Estimated by a model fitted to DFT

Compound	Functional	Remark	Work of separation W_sep [J m-2]
Fm-3m Ir2P(100) on Fm-3m Al(100)	ML-predicted r²SCAN+rVV10	-	6.5
P-3m1 Co2AlSi2(01-11) on P63/mmc PtSn(10-10)	ML-predicted r²SCAN+rVV10	-	1.8
SiC(110) (F-43m) grown on LaYO3(100)	ML-predicted r²SCAN+rVV10	-	2.5
ScGe(001) grown on Sb2Te(0001)	ML-predicted r²SCAN+rVV10	-	0.8
HfN(100) grown on PrBr3(11-20)	ML-predicted r²SCAN+rVV10	this method failed a lab check: work of separation	0.6
YSi(010) grown on Zr(0001)	ML-predicted r²SCAN+rVV10	-	2.3
R-3m Sb2Te3(0001) on P-3m1 MgI2(01-11)	ML-predicted r²SCAN+rVV10	-	0.2
CoSi(111) grown on ZrTe2(0001)	ML-predicted r²SCAN+rVV10	-	1.3
SrAl4O7(110) grown on BaZnF4(110)	ML-predicted r²SCAN+rVV10	-	1.4
Pm-3m PrCd(110) on P63/mmc CuScO2(11-20)	ML-predicted r²SCAN+rVV10	this method failed a lab check: work of separation	1.7
Pm-3m PrMg(110) on Im-3m Fe(110)	ML-predicted r²SCAN+rVV10	-	3
P63/mmc PtSb(10-10) on P63/mmc Tl(0001)	ML-predicted r²SCAN+rVV10	-	1
Al(111) coating on orthorhombic perovskite-type YAlO3(001)	ML-predicted r²SCAN+rVV10	this method failed a lab check: a work of adhesion's change between two substrates	1.3
LiZn(100) grown on Fe(110)	ML-predicted r²SCAN+rVV10	-	2.7
Ce(111) coating on molybdenum disilicide-type MoSi2(101)	ML-predicted r²SCAN+rVV10	this method has passed no lab check, and failed one on pairs that react	3.3
Au(111) coating on Sr-ended cubic perovskite-type SrMoO3(001)	ML-predicted r²SCAN+rVV10	this method has passed no lab check, and failed one on pairs that react	1.4
P-31m BaSb2O6(10-12) on I-42d ZnGeP2(100)	ML-predicted r²SCAN+rVV10	-	1.9
CoAl(110) coating on ZrO2(111) (baddeleyite type)	ML-predicted r²SCAN+rVV10	this method failed a lab check: a work of adhesion's change between two substrates	1.3
ThNi2(10-10) grown on Ta5B6(010)	ML-predicted r²SCAN+rVV10	-	5.9
CaCl2(100) grown on RbCl(100)	ML-predicted r²SCAN+rVV10	-	0.2
Mo2B(001) grown on NaCl(100)	ML-predicted r²SCAN+rVV10	this method failed a lab check: work of separation	0.5
MgGeN2(010) grown on SiGe(110)	ML-predicted r²SCAN+rVV10	-	2.4
TiN(001) coating on aluminium diboride-type YB2(10−11)	ML-predicted r²SCAN+rVV10	this method has passed no lab check, and failed one on pairs that react	2
NiSb(10-10) grown on Ag2F(10-10)	ML-predicted r²SCAN+rVV10	-	1.2
V2C(110) grown on TmMg(100)	ML-predicted r²SCAN+rVV10	-	3.5
P213 RhSi(110) on P4/mmm FePd(101)	ML-predicted r²SCAN+rVV10	-	3.2
Pbam Y4C5(110) on Cmcm TiSi2(001)	ML-predicted r²SCAN+rVV10	-	2.3
NbSi2(0001) grown on β-Co(111)	ML-predicted r²SCAN+rVV10	-	4.3
Rh(111) grown on RuAl(100)	ML-predicted r²SCAN+rVV10	-	5
cubic CuI(110) grown on YAlO3(001)	ML-predicted r²SCAN+rVV10	-	0.6
Cmcm NbB(001) on I41/amd WB(001)	ML-predicted r²SCAN+rVV10	-	4.4
BeS(110) grown on KMgH3(110)	ML-predicted r²SCAN+rVV10	-	1.1